Estimated by a model fitted to DFT

crystal & theory & remark & work of separation [J/m2] \\
\hline
I4/mmm Gd2BiO2(103) on P-6m2 NbN(10-12) & ML-estimated r²SCAN+rVV10 & - & 2.73 \\
NbTe₄(100) (P4/mcc)/WSi₂(001) (I4/mmm) junction & ML-estimated r²SCAN+rVV10 & - & 0.93 \\
TiSi₂(010) (Cmcm)/BaMg₂Bi₂(0001) (P-3m1) junction & ML-estimated r²SCAN+rVV10 & this method failed a lab check: work of separation & 1.45 \\
LaPb₃(100) (Pm-3m)/Ni₃C(10-14) (R-3c) junction & ML-estimated r²SCAN+rVV10 & - & 2.85 \\